Task: estimate the ML-DFT (r2SCAN) result for N3O2Zr4 in R-3m.
Answer: bulk elastic modulus 141 GPa

Task: estimate the ML-DFT (r2SCAN) result for CaGe4MnO10 in P4/ncc.
Answer: shear modulus of elasticity 43 GPa

Q: What does ML-HSE06+SOC give for InxGa1−xP (x = 0.5625)/Si1−xGex (x = 0.84375) grown on InP(001) (remark: this method failed a lab check)?
A: The ΔEc (Si0.15625Ge0.84375 relative to In0.5625Ga0.4375P) is -0.3 eV.

Task: estimate the ML-DFT (r2SCAN) result for Cs2SeSn3V2 in P6_3/m.
Answer: effective mass of holes 2.4 m₀

Task: estimate the ML-DFT (PBEsol) result for LiTi2VN4 in R-3m.
Answer: electrical resistivity at 300 K 83 μΩ-cm

Q: What does ML-DFT (r2SCAN) give for a-Co-B-P (29 at.% B and 19 at.% P, balance Co) (remark: a learned potential made the glass)?
A: The mass per unit volume is 6.9 g/cm³.

Task: estimate the ML-DFT (r2SCAN) result for a neutral N vacancy in Sc6Ga2N in P4/mmm (N-rich).
Answer: E_f 4.4 eV

Task: estimate the ML-DFT (r2SCAN) result for Mn3Lu on a-ZrO2 (remark: a learned potential made the glass).
Answer: work of separation W_sep without relaxation 3.7 J m-2